Surrogate-model predictions

Task: estimate the ML-r²SCAN+rVV10 result for the MgF2 (101)–Ce (001) interface (remark: this method failed a lab check: a work of adhesion's change between two substrates).
Answer: interfacial cleavage energy 0.78 J m-2

Q: What does ML-r²SCAN+rVV10 give for P4/nmm HfSiS(001) on P-3m1 BaMg2Bi2(0001) (remark: this method failed a lab check: work of separation)?
A: The work of separation (WoS) is 0.41 J m-2.

Task: estimate the ML-r²SCAN+rVV10 result for Fm-3m CrN (100) deposited on Pnnm OsP2 (101).
Answer: work of separation (WoS) 1.88 J m-2

Task: estimate the ML-r²SCAN+rVV10 result for P4/mmm FePt (101) deposited on R-3m CuGaO2 (11-20) (remark: this method failed a lab check: work of separation).
Answer: work of separation (WoS) 1.5 J m-2

Task: estimate the ML-r²SCAN+rVV10 result for P63mc MoN (10-10) deposited on Fm-3m Ca (100).
Answer: work of separation (WoS) 2.29 J m-2

Q: What does ML-r²SCAN+rVV10 give for Ag(111) on B-ended MgB2(10−14) (aluminium diboride structure) (remark: this method has passed no lab check, and failed one on pairs that react)?
A: The interfacial cleavage energy is 1.77 J m-2.

Q: What does ML-r²SCAN+rVV10 give for C2/m MnPS3 (001) deposited on Fm-3m BaF2 (111)?
A: The work of separation (WoS) is 0.28 J m-2.

Task: estimate the ML-r²SCAN+rVV10 result for P4/mcc TaTe4 (110) deposited on Pm-3m SrTiO3 (110) (remark: this method failed a lab check: work of separation).
Answer: work of separation (WoS) 0.32 J m-2

Task: estimate the ML-r²SCAN+rVV10 result for P63/mmc Zr (10-11) deposited on P31c Ge3N4 (10-10) (remark: this method failed a lab check: work of separation).
Answer: work of separation (WoS) 4.34 J m-2

Task: estimate the ML-r²SCAN+rVV10 result for Pm-3n Nb3Ge (100) deposited on Pm-3m VTc (110).
Answer: work of separation (WoS) 4.42 J m-2

Task: estimate the ML-r²SCAN+rVV10 result for Pm-3m Fe4N (100) deposited on Fm-3m Pt (100).
Answer: work of separation (WoS) 6.41 J m-2

Q: What does ML-r²SCAN+rVV10 give for I4/mcm Nb5Si3 (100) deposited on R-3m MgCN2 (01-12) (remark: this method failed a lab check: work of separation)?
A: The work of separation (WoS) is 1.18 J m-2.

Q: What does ML-r²SCAN+rVV10 give for Fm-3m CdO (100) deposited on P21/c NdPO4 (001)?
A: The work of separation (WoS) is 0.77 J m-2.

Task: estimate the ML-r²SCAN+rVV10 result for Pm-3m LaCd (100) deposited on P-3m1 CaCd2Sb2 (0001) (remark: this method failed a lab check: work of separation).
Answer: work of separation (WoS) 1.81 J m-2

Q: What does ML-r²SCAN+rVV10 give for Fm-3m Pt(110) on P63/m Ti3Se4(10-10)?
A: The work of separation (WoS) is 2.84 J m-2.

Q: What does ML-r²SCAN+rVV10 give for Im-3m W(100) on P-6m2 NbN(10-10)?
A: The work of separation (WoS) is 4.04 J m-2.